Estimated by a model fitted to DFT

Within ML-estimated HSE06, Y on Sn's site next to interstitial vanadium (V, which isn't a vacancy) in α-SnO (P4/nmm) is found to have a binding energy ((Y_Sn-vanadium_i)^{•••} formed from Y_Sn^{•} + vanadium_i^{••}, positive if bound) of -0.32 eV.
Within estimated HSE06, Ga on Si's site next to interstitial K in ZrSiO4 (I41/amd) is found to have a binding energy ((Ga_Si-K_i)′′ formed from Ga_Si′ + K_i′, positive if bound) of 0.19 eV.
Within ML-HSE06, Ag_Zr–Sr_Zr in monoclinic zirconia (P21/c) is found to have a binding energy ((Ag_Zr-Sr_Zr)′ formed from Ag_Zr′ + Sr_Zr^{×}, positive if bound) of 1.24 eV.
Ti_Ga–Li_i in beta-gallium oxide (C2/m) was studied in ML-predicted HSE06, where its binding energy (neutral defects, positive if bound) equals 0.03 eV.
O_In–P_In in bixbyite indium oxide was studied in ML-predicted HSE06, where its binding energy ((O_In-P_In)^{•••} formed from O_In^{•} + P_In^{••}, positive if bound) equals 0.82 eV.
Within surrogate HSE06, Na on Zr's site next to interstitial F in HfZrO4 (Pc) (an ordered alloy) is found to have a binding energy (Fermi level in the middle of the gap, positive if bound) of 0.26 eV.
Co_i–Fe_i in monoclinic hafnium oxide was studied in estimated HSE06, where its binding energy ((Co_i-Fe_i)^{×} formed from Co_i^{×} + Fe_i^{×}, positive if bound) equals 0.43 eV.
Te_P–N_i in zincblende indium phosphide was studied in ML-estimated HSE06, where its binding energy ((Te_P-N_i)^{••} formed from Te_P^{•} + N_i^{•}, positive if bound) equals -0.45 eV.
B on Ga's site next to Zn on Ga's site in zinc-blende GaP (F-43m) was studied in ML-estimated HSE06, where its binding energy (neutral defects, positive if bound) equals 0.03 eV.
Within ML-predicted HSE06, Hf_Al–Cl_i in rhombohedral perovskite lanthanum aluminate is found to have a binding energy ((Hf_Al-Cl_i)^{••} formed from Hf_Al^{•} + Cl_i^{•}, positive if bound) of 0.13 eV.
P on Al's site next to interstitial Na in alpha-Al2O3 (R-3c) was studied in estimated HSE06, where its binding energy ((P_Al-Na_i)′ formed from P_Al′′ + Na_i^{•}, positive if bound) equals 1.67 eV.
Ba on Ga's site next to Hf on Ga's site in zinc-blende GaAs (F-43m) was studied in ML-estimated HSE06, where its binding energy (neutral defects, positive if bound) equals 1.39 eV.
Within estimated HSE06, B_Mo–Cu_i in molybdenite (molybdenum disulfide) (P63/mmc) is found to have a binding energy (Fermi level at the valence band maximum, positive if bound) of 0.9 eV.
Al_Sc–Cr_i in C-type scandium oxide was studied in estimated HSE06, where its binding energy (neutral defects, positive if bound) equals 0.6 eV.
Within ML-estimated HSE06, Al_Y–C_Y in cubic yttrium oxide is found to have a binding energy ((Al_Y-C_Y)′′′ formed from Al_Y^{×} + C_Y′′′, positive if bound) of 0.89 eV.
Mn on Ga's site next to Mn on Ga's site in wurtzite GaN (P63mc) was studied in ML-predicted HSE06, where its binding energy (neutral defects, positive if bound) equals 0.56 eV.